Surrogate-model predictions

| Compound | Space group | System | Theory | Migration barrier [eV] |
|---|---|---|---|---|
| HfO2 | P21/c | vacancy-mediated N diffusion, monoclinic, on O's site, paired with a vacancy of O, charge -1 | surrogate r2SCAN | 3.01 |